Estimates, from a fitted model

Columns: ML-estimated melting point [kelvins]; ML-estimated volume per atom [Å³/atom]; ML-estimated thermal conductivity κ [W m⁻¹ K⁻¹]
cesium selenite = 950 24.1 0.8
Si3S = 1163 20.1 15
Ti8Fe7 = 1778 13.32 62
Cs2RbEuI6 = 846 50.8 0.62
scandium monoxide = 2720 11.30 37
AlSb0.3As0.7 = 1614 24.4 23
Ni3(PSe4)2 = 948 21.8 3.0
hexagonal Ca6AlN5 (No. 193) = 1679 16.83 2.9
EuBr3 = 879 30.1 1.1
TeBr = 477 33.5 1.0
Li17C4 = 866 13.53 10
yttrium sesquiselenide = 1883 27.8 2.6
Cs2RuBr6 = 785 33.7 0.56
NdCd2 = 1307 25.1 16
K5PrPtCl12 = 782 28.7 0.63
aluminum monotelluride = 1198 29.4 7.9